Estimates from a network trained on simulations for possibly hypothetical materials:

We ran ML-r2SCAN+rVV10 on a neutral Fe vacancy in SnFe4Sb2O [#121] (Fe-rich) and found that its formation energy is -0.12 eV.
When VSn2 on c-BN(110) is calculated with ML-r2SCAN with HSE06 band edges (remark: this method failed a lab check), the electron barrier is 2.59 eV.
We ran ML-DFT-HSE06 on Na3SbTe3 [#198] and found that its predicted band gap is 2.10 eV.
We ran an ML model of a dielectric-dependent hybrid+SOC on the interface of NaSbO3 with Ba0.5Sr0.5Hf0.75Ge0.25O3, strained to SrTiO3 (001) (remark: this method failed a lab check) and found that its electron barrier from the first layer into the second is 3.46 eV.
We ran ML-DFT-HSE06 on the (130) facet of CuCeFrS3 [#63] (from the bulk band edges) and found that its ionization energy is 5.15 eV.
We ran ML-DFT-r2SCAN on the (001) facet of Sr2Ge [#62] (from the bulk band edges) and found that its ionization energy is 2.44 eV.
When Te0.52Se0.36Ge0.12 glass is calculated with ML-r2SCAN+rVV10 (remark: a learned potential made the glass), the Young's modulus is 17.0 GPa.
We ran ML-DFT-HSE06 on interstitial N in Mg8Re2As3N15 [P63/mmc] (remark: further charges may be stable) and found that its transition level above valence band (+1/0) is 0.97 eV.